Machine-learning estimates, not calculations

* cubic Laves phase HfMo$_2$(110)/pyrochlore Bi$_2$Ir$_2$O$_7$(110): ML-estimated r²SCAN+rVV10 work of separation (WoS) 4.9 J m-2
* hexagonal Ni$_3$N(0001)/FeB-type ZrGe(001): ML-estimated r²SCAN+rVV10 work of separation (WoS) 3.43 J m-2
* cubic CoSi$_2$(111)/L12 ScRh$_3$(111): ML-estimated r²SCAN+rVV10 work of separation (WoS) 4.3 J m-2
* I4/mcm Ta5Si3(101) on Pm-3m NbIr3(111): ML-estimated r²SCAN+rVV10 work of separation (WoS) 5.01 J m-2
* tetragonal ZrS(001)/orthorhombic Cu$_2$GeTe$_3$(121): ML-estimated r²SCAN+rVV10 work of separation (WoS) 0.7 J m-2
* Pm-3m RuAl(100) on Fd-3m ScNi2(111): ML-estimated r²SCAN+rVV10 work of separation (WoS) 4.82 J m-2
* tetragonal BaHI(001)/tetragonal MnF$_2$(100): ML-estimated r²SCAN+rVV10 work of separation (WoS) 0.25 J m-2
* Im-3m V(100) on Fm-3m SnF3(100): ML-estimated r²SCAN+rVV10 (remark: this method failed a lab check: work of separation) work of separation (WoS) 3.05 J m-2
* hexagonal InGaO$_3$(0001)/trigonal Ho$_2$O$_2$Se(0001): ML-estimated r²SCAN+rVV10 work of separation (WoS) 1.18 J m-2
* monoclinic Zn$_3$Mo$_2$O$_9$(001)/monoclinic LuNbO$_4$(010): ML-estimated r²SCAN+rVV10 work of separation (WoS) 1.27 J m-2
* hexagonal AuSn(10-11)/L12 ThRh$_3$(110): ML-estimated r²SCAN+rVV10 work of separation (WoS) 3.52 J m-2
* orthorhombic HfSi$_2$(010)/rhombohedral Ge$_4$As$_2$Te$_7$(0001): ML-estimated r²SCAN+rVV10 (remark: this method failed a lab check: work of separation) work of separation (WoS) 1.7 J m-2
* fcc Pb(110)/InSe(0001) (P6$_3$/mmc): ML-estimated r²SCAN+rVV10 (remark: this method failed a lab check: work of separation) work of separation (WoS) 0.35 J m-2
* α-Ta(100)/orthorhombic ScSi(111): ML-estimated r²SCAN+rVV10 work of separation (WoS) 3.23 J m-2
* Fm-3m Ag(100) on Pm-3m Sr3SnO(100): ML-estimated r²SCAN+rVV10 work of separation (WoS) 1.43 J m-2
* cubic LaPd$_3$(100)/hexagonal WC(10-10): ML-estimated r²SCAN+rVV10 work of separation (WoS) 3.82 J m-2